Approximate values from a learned model

In₃Ga₅O₁₂ [Ia3̄d] | ML-HSE06+D3 | predicted band gap: 3.49 eV
K₂Hf₂Te₃S₈ [P1] | ML-HSE06 | predicted band gap: 1.61 eV
CsCe₇TlSi₇Pd₇ [Pnma] | ML-HSE06 | predicted band gap: 0.00 eV
Hf₃PTe₃ [I4/mmm] | ML-HSE06 | predicted band gap: 0.00 eV
Pu₅Cu₅Br₁₈F₁₂ [C2] | ML-HSE06 | predicted band gap: 1.30 eV
Rb2Pu2Cl7 [Cmmm] | ML-HSE06 | predicted band gap: 0.00 eV
CaZnTeSe [R3m] | an ML model of an optimally tuned hybrid with spin-orbit coupling | predicted band gap: 3.03 eV
C26H24CoN10O4S4 [P-1] | ML-HSE06 | predicted band gap: 2.98 eV
YInAl2O6 [P2/m] | ML-HSE06 | predicted band gap: 4.92 eV
Ca3PtSb2 [Pnma] | ML-G0W0 with spin-orbit coupling | predicted band gap: 0.57 eV
YGaS₃ [P2₁/c] | ML-HSE06 | predicted band gap: 3.12 eV
HfNb₂Al [P2₁/m] | ML-HSE06 | predicted band gap: 0.00 eV